Estimated by a model fitted to DFT

AlSb(110)/RbCaF3(110) junction | estimated r2SCAN+rVV10 | interface separation energy: 1.1 J m⁻²